Approximate values from a learned model for possibly hypothetical materials (not simulated directly):

1. ML BiOCl/Mg(0001): ML-r²SCAN+rVV10 with HSE06 band edges (remark: this method failed a lab check) n-SBH -0.46 eV
2. W3Ta on amorphous SiO2: ML-r2SCAN (remark: a learned potential made the glass; this method failed a lab check) effective metal work function 4.11 eV